Machine-learning estimates, not calculations

## Fm-3m MgS(100) covered by R-3 MgTiO3(0001)
ML-predicted r²SCAN+rVV10 results
ideal work of separation (W_sep): 0.61 J/m2

## C2/m AlNbO4(110) covered by P6_3/mmc Tb(0001)
ML-predicted r²SCAN+rVV10 results
remark: this method failed a lab check: work of separation
ideal work of separation (W_sep): 2.48 J/m2

## Fm-3m K2S(110) covered by Fm-3m NbN(100)
ML-predicted r²SCAN+rVV10 results
remark: this method failed a lab check: work of separation
ideal work of separation (W_sep): 0.62 J/m2

## F-43m GaP(100) covered by P4/mmm FePt(101)
ML-predicted r²SCAN+rVV10 results
remark: this method failed a lab check: work of separation
ideal work of separation (W_sep): 2.44 J/m2

## P2_1/c Ca3WO6(10-1) covered by Pm-3m YB6(110)
ML-predicted r²SCAN+rVV10 results
remark: this method failed a lab check: work of separation
ideal work of separation (W_sep): 2.01 J/m2

## Pnma TlAgTe(100) covered by I4/mmm NbGa3(001)
ML-predicted r²SCAN+rVV10 results
remark: this method failed a lab check: work of separation
ideal work of separation (W_sep): 1.11 J/m2

## Cmcm BaPdS2(110) covered by P6_3/mmc Zr(10-11)
ML-predicted r²SCAN+rVV10 results
remark: this method failed a lab check: work of separation
ideal work of separation (W_sep): 3.19 J/m2

## I4/mmm Y2BiO2(101) covered by C2/m TiO(20-1)
ML-predicted r²SCAN+rVV10 results
ideal work of separation (W_sep): 1.38 J/m2

## R-3m Bi2Se3(0001) covered by Fm-3m ScSb(100)
ML-predicted r²SCAN+rVV10 results
remark: this method failed a lab check: work of separation
ideal work of separation (W_sep): 0.28 J/m2

## Fm-3m Co(111) on Fddd RuGa2(001)
ML-predicted r²SCAN+rVV10 results
remark: this method failed a lab check: work of separation
ideal work of separation (W_sep): 3.68 J/m2

## Pm-3m TbHg(100) covered by P6_3/mmc Zr(0001)
ML-predicted r²SCAN+rVV10 results
ideal work of separation (W_sep): 2.92 J/m2

## R-3 ZnSnF6(01-12) covered by Cmce CoGe2(201)
ML-predicted r²SCAN+rVV10 results
remark: this method failed a lab check: work of separation
ideal work of separation (W_sep): 0.44 J/m2

## Al(111)–HfO2(111) (baddeleyite structure) interface
ML-predicted r²SCAN+rVV10 results
remark: this method failed a lab check: a work of adhesion's change between two substrates
separation work: 1.15 J/m2

## P6_3/mmc La(0001) covered by P6_3/mmc Sr(10-11)
ML-predicted r²SCAN+rVV10 results
ideal work of separation (W_sep): 1.13 J/m2

## Ia-3 Dy2O3(110) covered by Fd-3m Ca2Nb2O7(110)
ML-predicted r²SCAN+rVV10 results
ideal work of separation (W_sep): 1.43 J/m2

## Cm InGa3N4(010) [wurtzite (11-20)] covered by Cmcm YGe3(010)
ML-predicted r²SCAN+rVV10 results
remark: this method failed a lab check: work of separation
ideal work of separation (W_sep): 2.73 J/m2

## AgMg(110)–VC(110) (rock salt type) interface
ML-predicted r²SCAN+rVV10 results
remark: this method has passed no lab check, and failed one on pairs that react
separation work: 2.87 J/m2

## Pm-3m TaIr3(110) covered by P6_3/mmc MnAs(10-10)
ML-predicted r²SCAN+rVV10 results
ideal work of separation (W_sep): 3.74 J/m2

## Fd-3m Ge(100) covered by Fdd2 Y3Ge5(011)
ML-predicted r²SCAN+rVV10 results
remark: this method failed a lab check: work of separation
ideal work of separation (W_sep): 1.67 J/m2

## Fm-3m ThN(100) covered by Pbcn V2C(110)
ML-predicted r²SCAN+rVV10 results
ideal work of separation (W_sep): 3.17 J/m2

## Pnma Cr3C2(001) on I-42d CdSnAs2(100)
ML-predicted r²SCAN+rVV10 results
remark: this method failed a lab check: work of separation
ideal work of separation (W_sep): 2.3 J/m2

## P6_3/mmc Ta4AlC3(0001) covered by P2_13 CoSi(111)
ML-predicted r²SCAN+rVV10 results
ideal work of separation (W_sep): 5.01 J/m2

## C2/m BaBiO3(010) on P42/mnm TiO2(110)
ML-predicted r²SCAN+rVV10 results
ideal work of separation (W_sep): 1.09 J/m2

## Mo(110)–Ti-terminated Ti3SiC2(0001) (312 MAX type) interface
ML-predicted r²SCAN+rVV10 results
remark: this method has passed no lab check, and failed one on pairs that react
separation work: 4.9 J/m2

## Fm-3m Ag(100) on R-3m RbSmS2(10-14)
ML-predicted r²SCAN+rVV10 results
remark: this method failed a lab check: work of separation
ideal work of separation (W_sep): 0.84 J/m2

## P42/mnm RuO2(100) on Fm-3m Ir(111)
ML-predicted r²SCAN+rVV10 results
ideal work of separation (W_sep): 2.32 J/m2

## R3m KBrO3(11-20) covered by I-42d ZnGeP2(110)
ML-predicted r²SCAN+rVV10 results
ideal work of separation (W_sep): 1.01 J/m2

## Fmmm Rb2P3(111) covered by R3m CsGeI3(11-20)
ML-predicted r²SCAN+rVV10 results
ideal work of separation (W_sep): 0.36 J/m2

## Pnma IrSi(101) covered by R-3c LaCuO3(11-20)
ML-predicted r²SCAN+rVV10 results
ideal work of separation (W_sep): 3.45 J/m2

## P63/mmc TiSe(10-10) on Pm-3m LaPd3(100)
ML-predicted r²SCAN+rVV10 results
ideal work of separation (W_sep): 2.1 J/m2

## Fm-3m NaI(110) covered by Fd-3m Ge(110)
ML-predicted r²SCAN+rVV10 results
ideal work of separation (W_sep): 0.41 J/m2

## R-3 La4Ti3O12(01-12) covered by I4/mmm In(001)
ML-predicted r²SCAN+rVV10 results
remark: this method failed a lab check: work of separation
ideal work of separation (W_sep): 0.74 J/m2